{"formula": "orthorhombic Y3MgAgAu2Ga2", "sg": "Amm2", "xc": "ML-r2SCAN", "interband ε2 averaged over 800–2500 nm": 33.3}
{"formula": "Sr8Ag3Au", "sg": "P-3m1", "xc": "ML-r²SCAN+rVV10", "interband ε2 averaged over 800–2500 nm": 29.7}
{"formula": "monoclinic strontium gallium antimonide (Sr4Ga2Sb5)", "sg": "P2/m", "xc": "ML-r²SCAN+rVV10", "interband ε2 averaged over 800–2500 nm": 17.3}
{"formula": "monoclinic YbAgPd9Au intermetallic", "sg": "C2/m", "xc": "ML-r2SCAN", "interband ε2 averaged over 800–2500 nm": 46.7}